Learned estimates of DFT results for possibly hypothetical materials (not simulated directly)

amorphous Lu54Fe46 oxide
functional: ML-DFT-r2SCAN
remark: a learned potential made the glass
DC dielectric constant: 15.7

Nb3Fe2N [P4_132], single Fe ↔ Nb site swap, charge: 0
functional: ML-DFT-r2SCAN
close anti-site pair energy: 1.23 eV

CaMn2AlSbO9 [Pbam], (010) face
functional: ML-r2SCAN+U
E_surf: 1.31 J/m2

amorphous La17.3Nb13.8Sr4.2O64.7
functional: ML-r2SCAN with HSE06's shift
remark: a learned potential made the glass; this method failed a lab check
predicted optical band gap (Tauc): 4.75 eV

Rh2TiGa [Fm-3m], (211) face
functional: ML-BEEF-vdW, on RPBE's structures
E_ads(S) from BEEF-vdW: -2.16 eV

amorphous Zn41.5Ti5.7O52.8
functional: ML-r2SCAN with HSE06's shift
remark: a learned potential made the glass; this method failed a lab check
predicted optical band gap (Tauc): 2.74 eV

CaSiAs3 [Pna21], (010) surface, from the bulk band edges
functional: ML-DFT-HSE06
ionization energy: 4.95 eV

Fe4PdNi5 [Pmmm]
functional: ML-DFT-r2SCAN
predicted band gap: 0.00 eV

SrBaHg6Ti8O24 [R3]
functional: ML-DFT-r2SCAN
electronic dielectric permittivity ε_el (r2SCAN meta-GGA): 6.59

Ca2Mg2GeSi [P4mm], B on Si's site
functional: ML-DFT-HSE06
remark: further charges may be stable
(0/1-) thermodynamic transition level above the valence band edge: 0.02 eV

amorphous GeTeS (atomic ratio Ge:Te:S = 25:47:28)
functional: ML-r2SCAN+rVV10
remark: a learned potential made the glass
formation energy: -0.07 eV atom⁻¹

cubic zirconia(110) on a t-ZrO2(001) substrate, coincidence cell 3
functional: ML-r2SCAN+rVV10
remark: this method failed a lab check
ideal work of separation: 2.26 J/m2

α-FeSi2/aluminum phosphide (001) interface
functional: ML-DFT-r2SCAN
interfacial energy per unit area (γ_int): 1.71 J/m2

KNdS2(10-14) on a nickel bromide (0001) substrate
functional: ML-r2SCAN+rVV10
remark: this method failed a lab check
ideal work of separation: 0.27 J/m2

amorphous Ta16.7Ti12.3Sc1.9O69.1
functional: ML-r2SCAN+rVV10
remark: a learned potential made the glass
elastic modulus (E): 101 GPa

MgEr/diamond(001) interface
functional: ML-r2SCAN with HSE06 band edges
remark: this method failed a lab check; 4f levels left out
electron barrier height: 4.41 eV